ML-DD-RSH-CAM predicts that the point defect Br_O in NaPbB5O9 in P2_1/c (remark: further charges may be stable) has a (0/+) thermodynamic transition level above the valence band edge of 5.70 eV.
ML-r²SCAN with HSE06 band edges predicts that the point defect Tl_Ge in Cu2CdGeSe2S2 in Fmm2 (remark: further charges may be stable) has a (0/+) thermodynamic transition level above the valence band edge of 0.21 eV.
ML-DD-RSH-CAM predicts that the point defect N_Si in CdSiN2 in I-42d (remark: further charges may be stable) has a (0/+) thermodynamic transition level above the valence band edge of 2.52 eV.
ML-DD-RSH-CAM gives the point defect V_O in RbLi4NbO5 in P-1 (remark: further charges may be stable) a (0/+) thermodynamic transition level above the valence band edge of 4.80 eV.
ML-DD-RSH-CAM gives Nb on U's site in K3U2NpO9 in P-3m1 (remark: further charges may be stable) a (0/+) thermodynamic transition level above the valence band edge of 2.22 eV.
ML-HSE06 predicts that the point defect V_B in AuCuB2S4 in I-4 (remark: further charges may be stable) has a (0/+) thermodynamic transition level above the valence band edge of 0.29 eV.
ML-r²SCAN with HSE06 band edges gives the point defect Zr_i in PbZr2O6 in P-3 (remark: further charges may be stable) a (0/+) thermodynamic transition level above the valence band edge of 2.61 eV.
ML-DD-RSH-CAM predicts that the point defect Zr_Ba in Ba3Zr2S7 in C2/m (remark: further charges may be stable) has a (0/+) thermodynamic transition level above the valence band edge of 1.94 eV.
ML-DD-RSH-CAM gives the point defect C_O in BiIn2IrO8 in Cmmm (remark: further charges may be stable) a (0/+) thermodynamic transition level above the valence band edge of 1.80 eV.
ML-HSE06 gives the point defect Ge_As in K2VAs2 in Ibam (remark: further charges may be stable) a (0/+) thermodynamic transition level above the valence band edge of 0.08 eV.
ML-HSE06 gives the point defect Sb_Sn in Ag2CdSnS4 in I-4 (remark: further charges may be stable) a (0/+) thermodynamic transition level above the valence band edge of 1.13 eV.
ML-HSE06 predicts that the point defect Mg_Cu in CuBSeS in Cc (remark: further charges may be stable) has a (0/+) thermodynamic transition level above the valence band edge of 2.29 eV.
ML-HSE06 predicts that the point defect Se_Mn in Zn4MnSe5 in I-4 (remark: further charges may be stable) has a (0/+) thermodynamic transition level above the valence band edge of 0.57 eV.
ML-HSE06 gives the point defect Se_Te in P2TeSe2 in C2/m (remark: further charges may be stable) a (0/+) thermodynamic transition level above the valence band edge of 0.05 eV.
ML-HSE06 predicts that Zn on Lu's site in Lu6Zn7Ge6O28 in C2/m (remark: further charges may be stable) has a (0/+) thermodynamic transition level above the valence band edge of 0.11 eV.
ML-HSE06 predicts that the point defect Si_As in YbMg3Si4As8 in Fmm2 (remark: further charges may be stable) has a (0/+) thermodynamic transition level above the valence band edge of 0.16 eV.